{"formula": "Sc8GeTe4S3", "sg": "P1", "xc": "ML-r2SCAN+rVV10", "single-crystal elastic constant C44 [GPa]": 61}